Estimated by a model fitted to DFT

ZnO in P63mc, Fe(Zn) diffusing via V(Zn) with charge -3, wurtzite by ML-estimated HSE06 → long-range migration barrier 1.07 eV
Si in Fd-3m, substitutional C on the Si sublattice diffusing with a Si vacancy in charge state 0, diamond-cubic by surrogate r2SCAN → migration barrier 2.65 eV
GeO2 in P3121, Mn_int(+3), α-quartz by ML-estimated r2SCAN → long-range migration barrier 0.39 eV
CdTe, Si(i)(+4), zinc-blende by ML-estimated r2SCAN → migration barrier 1.22 eV
GaAs in F-43m, migration of interstitial Hf, zinc-blende, charge +1 by ML-estimated HSE06 → kinetic barrier to long-range diffusion 1.87 eV
zircon-type ZrSiO$_4$ in I4$_1$/amd, interstitial vanadium diffusion, 2+ charge state by estimated r2SCAN meta-GGA → migration barrier 0.55 eV
hafnon, HfSiO4, interstitially diffusing Br in the +3 charge state by ML-estimated HSE06 → migration barrier 1.11 eV
bulk 2H-MoS2, interstitial Ni atom carrying total charge +1 by estimated r2SCAN → activation energy for migration 0.68 eV
zinc-blende InP, interstitial Se with charge 0 by surrogate r2SCAN → migration enthalpy 0.9 eV
SiC in F-43m, Mo migration by the vacancy mechanism, 3C, on C's site, paired with a vacancy of C, charge -1 by surrogate HSE06 → activation energy for migration 4.73 eV
LaAlO3 in R-3c, Mo migration by the interstitial mechanism, rhombohedral, charge +2 by ML-estimated r2SCAN → migration barrier 1.6 eV
ZrO2 in P42/nmc, -2 state of C interstitial, tetragonal by ML-estimated r2SCAN → migration barrier 1.48 eV
TiO2 in I41/amd, Cr interstitial with charge +6, anatase by surrogate r2SCAN → hopping barrier for long-range diffusion 1.88 eV
CaF2, Ge atom at an interstitial site in the +2 charge state, fluorite-type by estimated r2SCAN → activation energy for migration 1.66 eV
LiTaO3 in R3c, Mn interstitial [+1], rhombohedral by ML-predicted r2SCAN → hopping barrier for long-range diffusion 1.29 eV
ZnTe in F-43m, P interstitial [0], zinc-blende by surrogate r2SCAN → migration enthalpy 0.45 eV